Surrogate-model predictions

Q: What does ML-HSE06 give for a complex of an extra, interstitial chlorine atom and a hydrogen interstitial in 4H-SiC?
A: The neutral complex dissociation energy is 3.42 eV.

Task: estimate the ML-estimated HSE06 result for a Li_i interstitial next to interstitial sodium in silicon.
Answer: binding energy (positive if they attract) (Fermi level at mid-gap) -0.33 eV

Q: What does surrogate HSE06 give for Fe on Al's site next to Sr on Al's site in wurtzite AlN (P63mc)?
A: The binding energy (positive if they attract) (Fe_Al(+1) + Sr_Al(+1) → Fe_Al–Sr_Al(+2)) is 0.17 eV.

Q: What does ML-predicted HSE06 give for a germanium-for-hafnium substitution paired with a vanadium interstitial in HfSiO4 (I4_1/amd)?
A: The pairing energy for (Ge(Hf)–vanadium(i))[+1] from Ge(Hf)[0] + vanadium(i)[+1] (> 0 is attractive) is 1.52 eV.